Estimates from a network trained on simulations for real and hypothetical materials.

Compound  Symmetry  System  Functional  Remark  Result
Cu-Au-In compound Cu6AuIn  P-6m2, #187  -  ML-DFT (r2SCAN)  -  resistivity at 300 K 5.2 μΩ cm
zinc zirconium selenide (Zn2ZrSe4)  Imma, #74  H_{i}  an ML model of the study of a defect (r2SCAN, against HSE06's band edges, with one trapped carrier's self-interaction removed)  further charges may be stable  defect's formation energy in mid-gap, under the growth that favours it 0.89 eV
EuHI  P4/nmm  -  ML-r2SCAN+rVV10  -  hole mass 30.4 m_e
Zn-Al compound Zn2Al  I4/mmm, #139  (001) surface plane  ML-DFT (r2SCAN)  -  surface energy 0.84 J/m²
Ge8Se7S  P-1, #2  P_{S}, in the growth that favours it most  ML-r2SCAN+rVV10 with HSE06 band edges  further charges may be stable  formation energy with Fermi level in mid gap 0.40 eV
mercury selenide (Hg5Se8)  F-43m, #216  (110) surface plane  ML-r2SCAN+rVV10  -  work function 5.34 eV
Pb(110) contact to ML MoTe2  -  -  ML-r2SCAN+rVV10  -  unrelaxed work of separation 0.43 J/m²
Au(100) on a TiSi2(010) (Cmcm) substrate  -  -  ML-r2SCAN+rVV10  this method failed a lab check  work of separation 2.93 J/m²
cubic LaAlO3(110) on a ScNiSb(110) substrate  -  -  ML-r2SCAN+rVV10  this method failed a lab check  work of separation 1.65 J/m²
TiMoP5Os  P21/m, #11  -  ML-DFT (r2SCAN)  -  shear modulus 123 GPa
molybdenum oxide (MoO3)  Ama2, #40  V_{Mo}  ML-hybrid DFT (HSE06)  further charges may be stable  transition level above valence band (+1/0) 1.23 eV
plutonium rhodium chloride (Pu7RhCl12)  R-3, #148  -  ML-r2SCAN+rVV10  -  estimated band gap 0.00 eV